{"formula": "Ca7Cr2Ge7IrPt8", "sg": "#198", "xc": "ML-r2SCAN meta-GGA", "shear modulus μ [GPa]": 37.0}
{"formula": "Sm2ScGe2", "sg": "#127", "xc": "ML-r2SCAN meta-GGA", "shear modulus μ [GPa]": 56}
{"formula": "Y2ScBi3O11", "sg": "#12", "xc": "ML-r2SCAN meta-GGA", "shear modulus μ [GPa]": 62}
{"formula": "Cr2TiN2H", "sg": "#164", "xc": "ML-r2SCAN meta-GGA", "shear modulus μ [GPa]": 150}
{"formula": "Y2CuO4", "sg": "#139", "xc": "ML-r²SCAN+U+rVV10", "shear modulus μ [GPa]": 73}
{"formula": "Cs3TiBr6", "sg": "#120", "xc": "ML-r²SCAN+U+rVV10", "shear modulus μ [GPa]": 6.4}
{"formula": "MgRh2Sn4", "sg": "Cm", "xc": "ML-r2SCAN meta-GGA", "shear modulus μ [GPa]": 38.0}
{"formula": "Ba2YTe3", "sg": "#55", "xc": "ML-r2SCAN meta-GGA", "shear modulus μ [GPa]": 20.9}